Machine-learning estimates, not calculations

When GaAs(110) (F-43m) on BaHfN2(001) (P4/nmm) is calculated with estimated r²SCAN+rVV10, the separation work is 0.5 J/m².
When TiN(100) (Fm-3m) on Cu2ZnSiTe4(103) (I-42m) is calculated with estimated r²SCAN+rVV10 (remark: this method failed a lab check: work of separation), the separation work is 0.79 J/m².
We ran estimated r²SCAN+rVV10 on Mn2Au(001) (I4/mmm) on SrMoO4(001) (I4_1/a) (remark: this method failed a lab check: work of separation) and found that its separation work is 1.16 J/m².
We ran estimated r²SCAN+rVV10 on Pm-3n Nb3Ge(111) on Pm-3m YMg(100) and found that its separation work is 2.84 J/m².
We ran estimated r²SCAN+rVV10 on P2O5(100) (Pnma) on BaSnF6(01-12) (R-3) and found that its separation work is 0.54 J/m².
We ran estimated r²SCAN+rVV10 on Zr5Si3(10-11) (P6_3/mcm) on MgAu(111) (Pm-3m) and found that its separation work is 2.71 J/m².
When NiMnSb(110) (F-43m) on CuAl2(110) (I4/mcm) is calculated with estimated r²SCAN+rVV10, the separation work is 2.19 J/m².
We ran estimated r²SCAN+rVV10 on Fm-3m PbSe(111) on I-42d AgGaTe2(101) and found that its separation work is 0.32 J/m².
When Mo(110) (Im-3m) on ScPt3(111) (Pm-3m) is calculated with estimated r²SCAN+rVV10, the separation work is 4.57 J/m².
We ran estimated r²SCAN+rVV10 on P6/mmm HfB2(0001) on Fddd RuGa2(001) (remark: this method failed a lab check: work of separation) and found that its separation work is 4.75 J/m².
When NbRu(111) (P4/mmm) on ZrTe5(010) (Cmcm) is calculated with estimated r²SCAN+rVV10, the separation work is 2.06 J/m².
When NaBr(110) (Fm-3m) on BN(110) (F-43m) is calculated with estimated r²SCAN+rVV10, the separation work is 0.26 J/m².
When BaNb4O6(001) (P4/mmm) on Pd4Se(001) (P-42_1c) is calculated with estimated r²SCAN+rVV10, the separation work is 1.73 J/m².
When ScAuSn(110) (F-43m) on ZrCoBi(110) (F-43m) is calculated with estimated r²SCAN+rVV10, the separation work is 3.4 J/m².
We ran estimated r²SCAN+rVV10 on Co(10-10) (P6_3/mmc) on Ge2As2Te5(0001) (P-3m1) (remark: this method failed a lab check: work of separation) and found that its separation work is 1.48 J/m².
We ran estimated r²SCAN+rVV10 on Pm-3m ScPd3(110) on Fm-3m La(111) and found that its separation work is 3.62 J/m².
We ran estimated r²SCAN+rVV10 on BaBiO3(010) (C2/m) on CoF2(100) (P4_2/mnm) and found that its separation work is 1.11 J/m².
We ran estimated r²SCAN+rVV10 on P42/mnm CrO2(100) on Fm-3m ScSb(100) and found that its separation work is 1.78 J/m².
We ran estimated r²SCAN+rVV10 on GaF3(10-14) (R-3c) on AgBr(110) (Fm-3m) and found that its separation work is 0.55 J/m².
We ran estimated r²SCAN+rVV10 on Ni2Si(001) (Pnma) on Ge2ON2(100) (Cmc2_1) (remark: this method failed a lab check: work of separation) and found that its separation work is 2.87 J/m².
We ran estimated r²SCAN+rVV10 on V2AlC(0001) (P6_3/mmc) on AgAlTe2(101) (I-42d) (remark: this method failed a lab check: work of separation) and found that its separation work is 2.29 J/m².
We ran estimated r²SCAN+rVV10 on Sr(001) on ReB2(11−20) (rhenium diboride structure) (remark: this method has passed no lab check, and failed one on pairs that react) and found that its ideal work of separation (W_sep) is 2.33 J/m².
We ran estimated r²SCAN+rVV10 on YbPd(111) (Pm-3m) on CdBr2(0001) (P6_3mc) (remark: this method failed a lab check: work of separation) and found that its separation work is 0.65 J/m².
We ran estimated r²SCAN+rVV10 on Ru7B3(10-10) (P6_3mc) on La10Si8O3(10-10) (P6/mmm) and found that its separation work is 3.46 J/m².
We ran estimated r²SCAN+rVV10 on Cu(111) (Fm-3m) on YIr2(110) (Fd-3m) and found that its separation work is 3.39 J/m².
When Pnma PtSi(101) on I4/mmm Pt2Si(101) is calculated with estimated r²SCAN+rVV10, the separation work is 2.6 J/m².
When LaRh(111) (Cmcm) on Co2MnSi(110) (Fm-3m) is calculated with estimated r²SCAN+rVV10, the separation work is 2.71 J/m².
We ran estimated r²SCAN+rVV10 on Bi4O7(010) (P-1) on CsN3(100) (I4/mcm) and found that its separation work is 0.54 J/m².
We ran estimated r²SCAN+rVV10 on Ni3N(10-11) (P6_322) on Na2O(111) (Fm-3m) (remark: this method failed a lab check: work of separation) and found that its separation work is 1.23 J/m².
We ran estimated r²SCAN+rVV10 on Ru(0001) (P6_3/mmc) on Nb2AlC(10-10) (P6_3/mmc) and found that its separation work is 3.11 J/m².
When Ti2C(100) (Fd-3m) on Cu2CdGeTe4(001) (I-42m) is calculated with estimated r²SCAN+rVV10 (remark: this method failed a lab check: work of separation), the separation work is 2.14 J/m².
When Cs2PtCl6(100) (Fm-3m) on BiVO4(010) (Pbcn) is calculated with estimated r²SCAN+rVV10, the separation work is 0.21 J/m².